Estimated by a model fitted to DFT

surrogate HSE06 run on TiO2, Fe in interstitial configuration with charge +4, anatase finished: migration barrier = 1.02 eV
ML-predicted HSE06 run on ZrO2 (P42/nmc), Sn migration by the interstitial mechanism, tetragonal, charge +2 finished: migration barrier = 1.75 eV
estimated HSE06 run on Ge, -1 state of interstitial Au, diamond-cubic finished: migration barrier = 0.57 eV
surrogate HSE06 run on GeO2 (P3121), mobile interstitial C with charge -2, α-quartz finished: migration enthalpy = 1.93 eV